# Estimates from a network trained on simulations (not calculations)

[ML-r²SCAN+rVV10] C14H12IN3Te6 [P-1]: binding energy per atom relative to free atoms (SOC included) = 4.5 eV/atom
[ML-r2SCAN] rhombohedral Sc4Zn2AgAu [R-3m]: binding energy per atom relative to free atoms (SOC included) = 3.7 eV/atom
[ML-r²SCAN+rVV10] orthorhombic Cs3Yb2TlI8 [Fddd]: binding energy per atom relative to free atoms (SOC included) = 2.9 eV/atom
[ML-r2SCAN] Hf3CuAu12 [Fmmm]: binding energy per atom relative to free atoms (SOC included) = 4.4 eV/atom
[ML-r2SCAN] cubic CaMgNi4Zn2 [Fm-3m]: binding energy per atom relative to free atoms (SOC included) = 3.3 eV/atom
[ML-r2SCAN] rhombohedral Fr2Pb(OH)6 [R-3]: binding energy per atom relative to free atoms (SOC included) = 3.4 eV/atom
[ML-r2SCAN] Cu3Bi4O12 [Im-3]: binding energy per atom relative to free atoms (SOC included) = 3.6 eV/atom
[ML-r2SCAN] tetragonal Hf2SeNiIr2Al2 [P-4m2]: binding energy per atom relative to free atoms (SOC included) = 5.8 eV/atom